Estimates, from a fitted model

# ML-estimated atomic volume [Å³]; ML-estimated enthalpy of formation [eV/atom]; ML-estimated bulk modulus K [GPa]; ML-estimated highest Raman-active frequency [cm⁻¹]; ML-estimated rigidity modulus [gigapascals]
Tl6WO12 = 13.53 -1.09 140 761 42.3
PrSb₃O₉ [C222₁] = 12.91 -2.06 150 848 67
Eu₀.₉Ba₀.₁O = 17.50 -3.13 100 279 52
TbY₂Ru₀.₇₅Cr₂.₂₅ = 21.8 -0.09 73 250 25.2
In₅SiAs₃Te = 28.1 -0.24 55 384 25.3
Sr₂Mn₂CuAs₂S₂ = 21.0 -1.13 53 286 34.8
CsNaH₄WO₆ = 13.82 -1.68 24 2533 11.6
GdH5C4SeBr2O7 = 13.91 -1.14 22 2939 10.8